# Surrogate-model predictions for materials that may not exist (not first-principles results)

Q: What does ML-DFT-r2SCAN give for NbIr<sub>3</sub> on top of CdS(000-1)?
A: The interface energy is 1.26 J/m².

Q: What does ML-DFT-r2SCAN give for Mo2B on β-Ga2O3(-201)?
A: The interface energy is 1.62 J/m².

Task: estimate the ML-DFT-r2SCAN result for LaPd<sub>5</sub> on top of AlGaAs<sub>2</sub>(001).
Answer: interface energy -0.10 J/m²

Q: What does ML-DFT-r2SCAN give for FeGe on top of AlGaSb<sub>2</sub>(001)?
A: The interface energy is 1.40 J/m².

Q: What does ML-DFT-r2SCAN give for AgZn on top of SiGe(100)?
A: The interface energy is 0.86 J/m².

Task: estimate the ML-DFT-r2SCAN result for Co2Si on Ge(111).
Answer: interface energy 1.22 J/m²

Q: What does ML-DFT-r2SCAN give for ScNiGa<sub>2</sub> on top of Ga<sub>2</sub>AsSb(001)?
A: The interface energy is 0.57 J/m².

Task: estimate the ML-DFT-r2SCAN result for Lu5Si3 on ZnTe(001).
Answer: interface energy -0.13 J/m²

Task: estimate the ML-DFT-r2SCAN result for Ti3SiC2 on 6H-SiC(000-1).
Answer: interface energy 0.31 J/m²

Q: What does ML-DFT-r2SCAN give for Zr<sub>2</sub>Cu on top of InGaAs<sub>2</sub>(110)?
A: The interface energy is -0.90 J/m².

Q: What does ML-DFT-r2SCAN give for Ni3B on 3C-SiC(110)?
A: The interface energy is 1.86 J/m².

Task: estimate the ML-DFT-r2SCAN result for Co<sub>2</sub>Si on top of α-Ga<sub>2</sub>O<sub>3</sub>(11-20).
Answer: interface energy 1.05 J/m²

Task: estimate the ML-DFT-r2SCAN result for NbPd3 on AlGaAs2(110).
Answer: interface energy 0.54 J/m²

Task: estimate the ML-DFT-r2SCAN result for Cr3Ge on Ga2AsP(110).
Answer: interface energy 1.70 J/m²

Q: What does ML-DFT-r2SCAN give for Hf<sub>2</sub>Ga on top of N-terminated diamond(100)?
A: The interface energy is 1.31 J/m².

Task: estimate the ML-DFT-r2SCAN result for Ni3Ge on ZnS(001).
Answer: interface energy 1.30 J/m²

Task: estimate the ML-DFT-r2SCAN result for CoAl on top of 4H-SiC(000-1).
Answer: interface energy 1.69 J/m²

Task: estimate the ML-DFT-r2SCAN result for PdGa5 on InGaAs2(001).
Answer: interface energy 0.47 J/m²

Q: What does ML-DFT-r2SCAN give for Nb on top of Cd<sub>2</sub>SeTe(001)?
A: The interface energy is 0.19 J/m².

Q: What does ML-DFT-r2SCAN give for ScSe on top of ZnSe(001)?
A: The interface energy is -0.55 J/m².

Task: estimate the ML-DFT-r2SCAN result for Zr<sub>2</sub>Rh on top of InAs(100).
Answer: interface energy -0.47 J/m²

Task: estimate the ML-DFT-r2SCAN result for CaAg on top of Ge(110).
Answer: interface energy -0.48 J/m²

Task: estimate the ML-DFT-r2SCAN result for TiPt<sub>3</sub> on top of GaP(100).
Answer: interface energy 0.78 J/m²

Task: estimate the ML-DFT-r2SCAN result for Mo8P5 on β-Ga2O3(100).
Answer: interface energy 1.63 J/m²

Q: What does ML-DFT-r2SCAN give for YAg on top of AlGaAs<sub>2</sub>(001)?
A: The interface energy is -1.16 J/m².

Task: estimate the ML-DFT-r2SCAN result for V<sub>3</sub>Pd on top of 3C-SiC(110).
Answer: interface energy 1.75 J/m²

Q: What does ML-DFT-r2SCAN give for HfNi<sub>2</sub>Si<sub>2</sub> on top of InP(100)?
A: The interface energy is 0.72 J/m².

Q: What does ML-DFT-r2SCAN give for Rh2Si on ZnSe(110)?
A: The interface energy is 1.35 J/m².

Task: estimate the ML-DFT-r2SCAN result for Ni<sub>2</sub>B on top of Si(111).
Answer: interface energy 0.25 J/m²

Task: estimate the ML-DFT-r2SCAN result for TiAl<sub>3</sub> on top of c-BN(110).
Answer: interface energy 3.17 J/m²

Q: What does ML-DFT-r2SCAN give for Zr<sub>2</sub>Rh on top of SiGe(110)?
A: The interface energy is -0.38 J/m².

Task: estimate the ML-DFT-r2SCAN result for Eu on 6H-SiC(0001).
Answer: interface energy 1.03 J/m²